Values estimated by a neural network for possibly hypothetical materials (not simulated directly).

Calculations on a Ni(001)/Ca-terminated orthorhombic perovskite-type CaTiO₃(010) stack with ML-r2SCAN+rVV10 with HSE06 band edges yield an electron barrier of 0.99 eV. With an ML model of a learned potential, we obtain for amorphous 74Al₂O₃·26Ta₂O₅ a density of 4.61 g/cm³. Calculations on a substitutional Ge impurity at the Ag site (Ge(Ag)) in hexagonal SrAgP (space group P6₃/mmc) with ML-HSE06 (remark: further charges may be stable) yield a transition level above valence band (+1/0) of 0.63 eV. Calculations on the Sc₅Si₃/InP(001) interface with ML-r2SCAN with HSE06 band edges (remark: this method failed a lab check) yield an electron barrier of 0.22 eV.